Machine-learning estimates, not calculations

{"compound": "4H-SiC", "system": "Ti_Si-Ti_Si pair", "method": "surrogate DFT-HSE06", "remark": "shallow levels aren't counted", "(-1/0) level relative to the valence band maximum [eV]": 2.85}
{"compound": "wurtzite GaN", "space_group": "P6_3mc", "system": "Sc_Ga-As_Ga pair", "method": "ML-estimated DFT-HSE06", "remark": "shallow levels aren't counted", "(0/+2) level relative to the valence band maximum [eV]": 2.46}
{"compound": "baddeleyite-type HfO2", "system": "vanadium at an interstitial site next to Mn on the Hf site", "method": "estimated DFT-HSE06", "remark": "shallow levels aren't counted", "(-2/-1) level relative to the valence band maximum [eV]": 4.47}
{"compound": "MgO", "space_group": "Fm-3m", "system": "Ni_i-Cr_i pair", "method": "ML-DFT-HSE06", "remark": "shallow levels aren't counted", "(0/+1) level relative to the valence band maximum [eV]": 4.93}
{"compound": "wurtzite AlN", "space_group": "P63mc", "system": "K on Al's site next to Li on Al's site", "method": "ML-estimated DFT-HSE06", "remark": "shallow levels aren't counted", "(+1/+2) level relative to the valence band maximum [eV]": 0.17}
{"compound": "α-quartz SiO2", "space_group": "P3_221", "system": "O_i-Be_i pair", "method": "estimated DFT-HSE06", "remark": "shallow levels aren't counted", "(-1/0) level relative to the valence band maximum [eV]": 6.54}
{"compound": "BN", "space_group": "F-43m", "system": "Cl on N's site next to interstitial Li", "method": "ML-estimated DFT-HSE06", "remark": "shallow levels aren't counted", "(-1/+1) level relative to the valence band maximum [eV]": 5.72}
{"compound": "rhombohedral perovskite AlLaO3", "system": "Cr_i-Ge_La pair", "method": "ML-predicted DFT-HSE06", "remark": "shallow levels aren't counted", "(+4/+5) level relative to the valence band maximum [eV]": 0.64}
{"compound": "β-Ga2O3", "system": "Li_Ga-B_Ga pair", "method": "ML-estimated DFT-HSE06", "remark": "shallow levels aren't counted", "(+1/+2) level relative to the valence band maximum [eV]": 0.55}
{"compound": "β-Si3N4", "system": "Nb_Si-As_N pair", "method": "ML-predicted DFT-HSE06", "remark": "shallow levels aren't counted", "(-2/-1) level relative to the valence band maximum [eV]": 5.37}
{"compound": "theta-Al2O3", "space_group": "C2/m", "system": "Mo_Al-Hf_Al pair", "method": "ML-predicted DFT-HSE06", "remark": "shallow levels aren't counted", "(+2/+3) level relative to the valence band maximum [eV]": 1.47}
{"compound": "monoclinic ZrO2", "space_group": "P21/c", "system": "Cl on O's site next to Na on Zr's site", "method": "ML-estimated DFT-HSE06", "remark": "shallow levels aren't counted", "(0/+2) level relative to the valence band maximum [eV]": 0.76}